Surrogate-model predictions

Q: What does surrogate r2SCAN+rVV10 give for R-3m Bi(01-12) on Pbcn V2C(010)?
A: The W_sep is 2.64 J/m^2.

Q: What does surrogate r2SCAN+rVV10 give for P4/mmm FePt(001) with a Fm-3m Ac(111) overlayer?
A: The W_sep is 3.24 J/m^2.

Q: What does surrogate r2SCAN+rVV10 give for P63/mmc Cr2AlC(0001) with a Cmcm TiSi2(010) overlayer?
A: The W_sep is 5.15 J/m^2.

Task: estimate the surrogate r2SCAN+rVV10 result for R-3m Sr2NBr(0001) with a R-3m KDyS2(0001) overlayer.
Answer: W_sep 0.29 J/m^2

Q: What does surrogate r2SCAN+rVV10 give for Cmce Ba5Sb4(100) with an Im-3m Mo(100) overlayer (remark: this method failed a lab check: work of separation)?
A: The W_sep is 2.12 J/m^2.

Task: estimate the surrogate r2SCAN+rVV10 result for F-43m InSb(111)A with a Pnma BaI2(001) overlayer.
Answer: W_sep 0.35 J/m^2

Q: What does surrogate r2SCAN+rVV10 give for Fm-3m CaS(100) on Pm-3m BaSnO3(110)?
A: The W_sep is 0.93 J/m^2.

Task: estimate the surrogate r2SCAN+rVV10 result for F-43m AlAs(110) on F-43m BP(110).
Answer: W_sep 1.45 J/m^2

Task: estimate the surrogate r2SCAN+rVV10 result for P-3m1 BaMg2As2(0001) with a Fm-3m Co2MnGe(110) overlayer (remark: this method failed a lab check: work of separation).
Answer: W_sep 1.63 J/m^2

Task: estimate the surrogate r2SCAN+rVV10 result for AgMg(110) on corundum-structured In2O3(11−20) (remark: this method failed a lab check: a work of adhesion's change between two substrates).
Answer: W_sep 1.75 J/m^2

Task: estimate the surrogate r2SCAN+rVV10 result for R-3m PtTe(0001) with a P63/mmc TiSe(10-10) overlayer.
Answer: W_sep 0.49 J/m^2

Q: What does surrogate r2SCAN+rVV10 give for Fd-3m Fe3O4(100) with a P4/mmm MnIr(110) overlayer?
A: The W_sep is 2.77 J/m^2.

Task: estimate the surrogate r2SCAN+rVV10 result for P-3m1 Ti2O(0001) with a Pnma Ru4Si3(001) overlayer.
Answer: W_sep 5.22 J/m^2

Q: What does surrogate r2SCAN+rVV10 give for P6/mmm TiB2(10-11) with a Fm-3m Al(111) overlayer?
A: The W_sep is 2.6 J/m^2.

Task: estimate the surrogate r2SCAN+rVV10 result for Fm-3m K2Te(111) with a P-6m2 NbN(10-10) overlayer (remark: this method failed a lab check: work of separation).
Answer: W_sep 0.41 J/m^2

Task: estimate the surrogate r2SCAN+rVV10 result for C2/m Pt3Si(10-1) with a P63/mcm Sc5Si3(10-10) overlayer.
Answer: W_sep 4.57 J/m^2

Task: estimate the surrogate r2SCAN+rVV10 result for Fd-3m MgCu2(111) on Pm-3m VTc(111).
Answer: W_sep 3.55 J/m^2

Task: estimate the surrogate r2SCAN+rVV10 result for P63/mcm Zr5Al3C(0001) with a P6222 NbSi2(0001) overlayer.
Answer: W_sep 3.61 J/m^2

Task: estimate the surrogate r2SCAN+rVV10 result for Pm-3m NdCd(100) with a P42/mnm MoO2(100) overlayer.
Answer: W_sep 3.42 J/m^2

Task: estimate the surrogate r2SCAN+rVV10 result for Fddd RuAl2(111) with a Cmmm BiTi8O7(010) overlayer (remark: this method failed a lab check: work of separation).
Answer: W_sep 1.55 J/m^2

Task: estimate the surrogate r2SCAN+rVV10 result for Pm-3m TiTc(111) with a Pm-3m AuZn(100) overlayer.
Answer: W_sep 3.66 J/m^2

Q: What does surrogate r2SCAN+rVV10 give for R-3m NaScO2(0001) with a P-3m1 SrMg2N2(0001) overlayer?
A: The W_sep is 0.55 J/m^2.

Q: What does surrogate r2SCAN+rVV10 give for Pnma Pt2Ge3(100) on Pm-3m ScPt(111)?
A: The W_sep is 3.17 J/m^2.

Q: What does surrogate r2SCAN+rVV10 give for I-42m Cu2CdSiTe4(001) with a P63/mmc ZrNi3(0001) overlayer (remark: this method failed a lab check: work of separation)?
A: The W_sep is 1.73 J/m^2.